Si(110) with a HfGe<sub>2</sub> overlayer; ML-r2SCAN with HSE06 band edges (remark: this method failed a lab check); electron injection barrier: 0.4 eV
Ga<sub>2</sub>Te<sub>3</sub>(010) slab (Cc, monoclinic); ML-r2SCAN; VBM depth below vacuum: 5.1 eV
amorphous Mo40Bi25Ti19Hf16 oxide; ML-r2SCAN (remark: a learned potential made the glass); static k value: 20
BaPt<sub>2</sub>Al<sub>3</sub> (P6/mmm, hexagonal); ML-r2SCAN+rVV10; predicted band gap: 0.0 eV